Note: every value here is a machine-learned estimate of the named method's result; none was calculated or measured. Some random noise has been added.

For Ca (fcc) on Si(110) with a single Te atom replacing Si at the interface (remark: an idealized interface), we find the estimated r2SCAN interface segregation energy (lowest-energy interface site minus semiconductor bulk site) to be about -4.70 eV.
The estimated r2SCAN value of the interface segregation energy (lowest-energy interface site minus semiconductor bulk site) for the Ru2Si (Co2Si type)/SiGe(001) heterointerface hosting the N-on-Si substitution (remark: an idealized interface) is -1.98 eV.
Estimated HSE06 | a complex of substitutional Cl on the N site and one Cl atom in place of a host N atom at nearest-neighbour separation in cubic BN | complex binding energy (sum of the two neutral formation energies minus that of the neutral pair) | 0.7 eV
The estimated HSE06 association energy (energy released on pairing, with all species neutral) for the Li interstitial with substitutional C on the Ca site as its nearest neighbour in CaF2 (Fm-3m) is about 2.63 eV.
At the estimated r2SCAN level, the interfacial work of separation (both surfaces relaxed, impurity retained by the one that binds it more strongly) for the Ag(111)-on-spinel-type MgAl2O4(001) interface carrying 2.3e14 atoms/cm² of Zr (remark: not checked against measurements) is 0.68 J/m2.
Applied to the Be-on-Si substitution at the plane of contact between Sr5Ge3 and Si(110) (remark: an idealized interface), estimated r2SCAN gives the segregation energy (best interface site versus semiconductor bulk, negative values favour pile-up) as -1.82 eV.
Property: attachment energy (one extra neutral interstitial joining a neutral cluster, positive if bound); system: one C atom in an interstitial position attached to the NV cluster in Ge; estimated HSE06 value: 3.68 eV.
With the estimated HSE06 functional, the neutral-state binding energy for the nearest-neighbour configuration of a single Ti atom replacing In and a single N interstitial in In0.5Ga0.5As, with In and Ga in alternate (001) planes (the real alloy is mostly random) works out to 2.56 eV.
For one Sn atom in place of a host Si atom at the interface of Ga (α-gallium) on Si(111) (remark: an idealized interface), the estimated r2SCAN interface segregation energy (referenced to the dopant inside the semiconductor, negative if the best interface site attracts it) is -0.26 eV.
For an interface between Cd and Si(111) containing a single Ge atom replacing Si (remark: an idealized interface), the estimated r2SCAN bulk-to-interface transfer energy (dopant energy at the best interface site minus that in the semiconductor) is about 0.0 eV.
When the Cl interstitial at the interface that Si(110) forms with Yb (fcc) (remark: an idealized interface) is treated with estimated r2SCAN, the dopant segregation energy is about -7.0 eV.
Estimated HSE06 complex binding energy (sum of the two neutral formation energies minus that of the neutral pair) for the nearest-neighbour configuration of Ni at a site normally held by Si and a single O interstitial in silicon: -0.01 eV.
As for substitutional Si placed at the In-on-Ge(001) interface (remark: an idealized interface), the segregation energy (negative when the best interface site is more stable than a site inside the semiconductor) with estimated r2SCAN comes out at about 0.15 eV.
The short answer is that the estimated HSE06 total cluster binding energy for a vacant site bordered by three S and one Bi in substitutional positions in germanium (remark: all defects neutral) is 8.30 eV.
Property: interstitial trapping energy; system: a single PV defect in silicon after capturing Mo at an interstitial site (remark: all defects neutral); estimated HSE06 value: about 3.3 eV.
In this work, the minimum segregation energy (interface minus semiconductor interior, at the most favourable site) for the B_i defect in the interfacial region of YGa2 (relaxed from COD 1523117)/SiGe(110) (remark: an idealized interface) at the estimated r2SCAN level is -3.02 eV.
Estimated HSE06 puts the pairing energy (isolated neutral defects minus neutral pair, positive if bound) for Sn substituting for Sr and interstitial W in adjacent positions in the tetragonal SrTiO3 lattice at about 2.26 eV.
